A fitted model's guesses for possibly hypothetical materials (not simulated directly):

According to an ML model of the study of a defect (r²SCAN, against HSE06's band edges, with one trapped carrier's self-interaction removed), a Rb atom occupying a Ca lattice site in Ca<sub>5</sub>Ge<sub>3</sub>O<sub>11</sub> [P-1] (remark: further charges may be stable) has a ΔE<sub>f</sub> of the defect at midgap under optimal growth conditions for its formation of 0.89 eV.
At the ML-r2SCAN level, PtPd<sub>12</sub>Cu<sub>21</sub>Sc<sub>2</sub> [P-1] shows a ΔH<sub>f</sub> of -0.22 eV per atom.
At the ML-r2SCAN level, B in Rh at 750 K shows an intergranular segregation free energy of -1.15 eV.
At the ML-r²SCAN+rVV10 level, amorphous Te<sub>0.43</sub>S<sub>0.36</sub>Ge<sub>0.21</sub> (remark: a learned potential made the glass) shows a mass density (ρ) of 4.27 g cm⁻³.
At the ML-r²SCAN+rVV10 level, P6<sub>3</sub>/mmc AlTi<sub>4</sub>N<sub>3</sub>(0001) on Fm-3m CaS(100) (remark: this method failed a lab check) shows an ideal work of separation of 1.35 J/m2.
At the ML-r2SCAN level, a dilute W solute in Fe [I-43m] shows an E<sub>sol</sub> relative to the pure solute element of 0.44 eV.
At the ML-r²SCAN+D3 level, amorphous Si25S75 (remark: a learned potential made the glass) shows an estimated band gap excluding tail states of 2.99 eV.
At the ML-r2SCAN level, W<sub>0.54</sub>B<sub>0.19</sub>Cr<sub>0.19</sub>Al<sub>0.08</sub> glass (remark: a learned potential made the glass) shows a formation energy per atom of 0.21 eV per atom.
According to ML-r2SCAN, the (130) Sc<sub>2</sub>FePrO<sub>6</sub> surface [Pmc2<sub>1</sub>] (remark: 4f levels left out) has an IP of 5.12 eV.
At the ML-r2SCAN level, strontium aluminum tantalate [C2/m] shows a hole effective mass of 1.78 mₑ.
According to ML-r²SCAN+rVV10, C<sub>22</sub>H<sub>24</sub>N<sub>2</sub>NiO<sub>8</sub> [P-1] has an electron band mass of 6.8 mₑ.
At the ML-r²SCAN+rVV10 level, monolayer MoSi2N4 on Co(0001) shows an unrelaxed W<sub>sep</sub> of 0.46 J/m2.
At the ML-r²SCAN+rVV10 level, P-3m1 SnS<sub>2</sub>(0001) on Pnma Ca<sub>2</sub>Sn(001) (remark: this method failed a lab check) shows an ideal work of separation of 1.41 J/m2.
At the ML-r²SCAN+rVV10 level, a CuZn(110)/BaF<sub>2</sub>(110) stack (remark: this method failed a lab check) shows an ideal work of separation of 0.39 J/m2.
According to ML-r2SCAN, Ir<sub>8</sub>K<sub>24</sub>O<sub>33</sub> [Amm2] has a high-frequency dielectric constant of 4.09.
At the ML-HSE06 level, Sr4HfBi2WO12 [P-4m2] shows an estimated E<sub>gap</sub> of 2.34 eV.